At the ML-r2SCAN+rVV10 level, amorphous S51Te35Mo14 (remark: a learned potential made the glass) shows a mass density of 4.18 g cm⁻³.
According to ML-DFT-HSE06, ordered Ba3.75Ca0.25GeTi3O12 (R3m, No. 160) has an estimated E_gap of 4.34 eV.
According to ML-r2SCAN with HSE06's shift, amorphous Mn69As5Se14Te12 (remark: a learned potential made the glass; this method failed a lab check) has an estimated Tauc band gap of 2.07 eV.
At the ML-r2SCAN+rVV10 with HSE06 band edges level, P-3m1 PtSe2(0001) on P4/nmm Ba2OTe(001) (remark: this method failed a lab check) shows an n-type barrier height of 2.11 eV.
At the ML-r2SCAN+rVV10 level, CaAgScTe3 (Cmcm, No. 63) shows a compression modulus of 44.5 GPa.
At the ML-DFT-r2SCAN level, Y5Au2Sn2 (Cmce) shows an elastic shear modulus of 26.0 GPa.
At the ML-HSE06 + SOC level, the interface of InAs0.4375P0.5625 with In0.8125Ga0.1875As, pseudomorphic on AlSb(001) (remark: this method failed a lab check) shows a VBM of InAs0.4375P0.5625 relative to In0.8125Ga0.1875As of -0.18 eV.
According to ML-r2SCAN+rVV10, amorphous Co59Si41 oxide (remark: a learned potential made the glass) has a mass density of 3.69 g cm⁻³.
According to ML-r2SCAN+rVV10 with HSE06 band edges, the MgCl2(0001) (P-3m1)/SrSi6N8(110) (Imm2) heterointerface has a VBM of MgCl2 relative to SrSi6N8 of -2.38 eV.
According to ML-DFT-r2SCAN, the (113) face of SrAu4As3 (P4/mmm, No. 123) has a work function φ of 4.31 eV.
At the ML-HSE06 + SOC level, In0.25Ga0.75N/In0.1875Al0.8125N on GaN(0001) (remark: this method failed a lab check) shows a CBM of In0.1875Al0.8125N relative to In0.25Ga0.75N of 1.01 eV.
At the ML-r2SCAN+rVV10 level, I12Zn8Cl2CoB4 (Fdd2, No. 43) shows an estimated E_gap of 1.33 eV.
According to ML-r2SCAN+rVV10, Si(110) (Fd-3m) with a Ni3Sn4(100) (C2/m) overlayer, fit 2 (remark: this method failed a lab check) has an ideal work of separation (W_sep) of 2.75 J m⁻².
At the ML-RPBE level, the (001) face of Ti2WN4 (Cmmm, No. 65) shows a CO adsorption energy (RPBE) of -0.72 eV.
According to ML-r2SCAN with HSE06's shift, amorphous SnO2-ZnO-In2O3-HfO2 (molar ratio 57.5:19.9:10.5:12.2) (remark: a learned potential made the glass; this method failed a lab check) has an estimated Tauc band gap of 2.52 eV.
According to ML-DFT-r2SCAN, LuSi on AlAs(001) has an interface energy of 0.08 J m⁻².